Estimates for ideal, clean interfaces

Fm-3m Ni (110)/I4/mmm OsAl2 (101) was studied in ML-r2SCAN+rVV10 (remark: this method failed a lab check: work of separation), where its ideal work of separation (W_sep) equals 3.86 J m-2.

P-6m2 ZrTe (10-10)/Im-3m W (111) was studied in ML-r2SCAN+rVV10, where its ideal work of separation (W_sep) equals 2.1 J m-2.

Within ML-r2SCAN+rVV10, Zr(0001) on TiO2(101) (rutile structure) (remark: this method failed a lab check: a work of adhesion's change between two substrates) is found to have a separation work of 2.91 J m-2.

Within ML-r2SCAN+rVV10, P63/mmc Pt2B (10-10)/Pnma LaYO3 (110) (remark: this method failed a lab check: work of separation) is found to have an ideal work of separation (W_sep) of 1.6 J m-2.

P-6m2 WC(10-10) on Fm-3m Li3Sb(111) was studied in ML-r2SCAN+rVV10 (remark: this method failed a lab check: work of separation), where its ideal work of separation (W_sep) equals 1.56 J m-2.

Within ML-r2SCAN+rVV10, Rh (111) deposited on Y2Si2O7 (110) (remark: this method failed a lab check: a work of adhesion's change between two substrates) is found to have a separation work of 1.14 J m-2.

Within ML-r2SCAN+rVV10, Fm-3m ScSb (100)/Pnma CsPbBr3 (010) (remark: this method failed a lab check: work of separation) is found to have an ideal work of separation (W_sep) of 0.66 J m-2.

P-3m1 Ni2In3 (01-11)/Fm-3m GdSb (100) was studied in ML-r2SCAN+rVV10, where its ideal work of separation (W_sep) equals 1.5 J m-2.

Within ML-r2SCAN+rVV10, P-3m1 TiTe2 (0001)/I-4 Zr3Te (101) is found to have an ideal work of separation (W_sep) of 1.22 J m-2.

Within ML-r2SCAN+rVV10, R-3m NaRhO2(0001) on P63/mmc K3Sb(10-10) is found to have an ideal work of separation (W_sep) of 1 J m-2.

Al3Sc (111) deposited on W-terminated WC (0001) was studied in ML-r2SCAN+rVV10 (remark: this method has passed no lab check, and failed one on pairs that react), where its separation work equals 4.02 J m-2.

Within ML-r2SCAN+rVV10, Pm-3m ZrRh3 (100)/Pm-3m BaNbO3 (100) is found to have an ideal work of separation (W_sep) of 3.19 J m-2.

Within ML-r2SCAN+rVV10, P4/mmm CuAu(110) on I-42d CuInSe2(110) (remark: this method failed a lab check: work of separation) is found to have an ideal work of separation (W_sep) of 1.23 J m-2.

Within ML-r2SCAN+rVV10, P63/mmc Tm (0001)/P42/nmc ZrO2 (101) (remark: this method failed a lab check: work of separation) is found to have an ideal work of separation (W_sep) of 2.48 J m-2.

Sr (001) deposited on NaTaO3 (010) was studied in ML-r2SCAN+rVV10 (remark: this method failed a lab check: a work of adhesion's change between two substrates), where its separation work equals 0.96 J m-2.

Cmcm YGe(001) on Pm-3m BaNbO3(100) was studied in ML-r2SCAN+rVV10, where its ideal work of separation (W_sep) equals 1.79 J m-2.

Within ML-r2SCAN+rVV10, I4/mcm Mo5Si3 (100)/I4/mmm WSi2 (001) is found to have an ideal work of separation (W_sep) of 4.22 J m-2.

Fm-3m Ir2P (100)/I4/mmm Sr2ZnN2 (001) was studied in ML-r2SCAN+rVV10 (remark: this method failed a lab check: work of separation), where its ideal work of separation (W_sep) equals 2.86 J m-2.

R-3m MoB2(10-14) on P63/mmc LiNbO2(0001) was studied in ML-r2SCAN+rVV10 (remark: this method failed a lab check: work of separation), where its ideal work of separation (W_sep) equals 1.05 J m-2.

R-3m Y2C (0001)/R-3c LaAlO3 (10-11) was studied in ML-r2SCAN+rVV10 (remark: this method failed a lab check: work of separation), where its ideal work of separation (W_sep) equals 1.49 J m-2.

Within ML-r2SCAN+rVV10, C2/m HgCdO2 (11-1)/R-3m YOF (0001) is found to have an ideal work of separation (W_sep) of 0.55 J m-2.

Within ML-r2SCAN+rVV10, P63/mmc Hf3Al3C5 (0001)/Fm-3m Ca (110) is found to have an ideal work of separation (W_sep) of 1.71 J m-2.

Within ML-r2SCAN+rVV10, P63/mmc Ta4AlC3 (0001)/Fm-3m KI (110) (remark: this method failed a lab check: work of separation) is found to have an ideal work of separation (W_sep) of 0.5 J m-2.

Pm-3m K3OI (100)/P2/c MgWO4 (110) was studied in ML-r2SCAN+rVV10, where its ideal work of separation (W_sep) equals 1.18 J m-2.

P4/mbm Mo3B2(201) on P-62m SrAs(10-10) was studied in ML-r2SCAN+rVV10 (remark: this method failed a lab check: work of separation), where its ideal work of separation (W_sep) equals 2.41 J m-2.

Within ML-r2SCAN+rVV10, P63/mmc Co (0001)/I-4 Cu2ZnGeTe4 (001) (remark: this method failed a lab check: work of separation) is found to have an ideal work of separation (W_sep) of 1.98 J m-2.

P63/mmc Al5C3N (0001)/Fm-3m CaO (100) was studied in ML-r2SCAN+rVV10, where its ideal work of separation (W_sep) equals 0.79 J m-2.

Within ML-r2SCAN+rVV10, F-43m GaAs(100) on F-43m LiAlSi(100) is found to have an ideal work of separation (W_sep) of 2.84 J m-2.

Within ML-r2SCAN+rVV10, Pnma Co2Si (101)/P6/mmm LaGa2 (0001) is found to have an ideal work of separation (W_sep) of 3.22 J m-2.

Within ML-r2SCAN+rVV10, Cmcm Fe3Al2Si4 (010)/Fm-3m Pb (100) is found to have an ideal work of separation (W_sep) of 1.69 J m-2.

Within ML-r2SCAN+rVV10, Fm-3m LaTe(100) on Pnma Co2Si(100) is found to have an ideal work of separation (W_sep) of 2.61 J m-2.

Within ML-r2SCAN+rVV10, P63/mcm Nb5N6 (10-10)/R-3m PtCoO2 (0001) is found to have an ideal work of separation (W_sep) of 5.54 J m-2.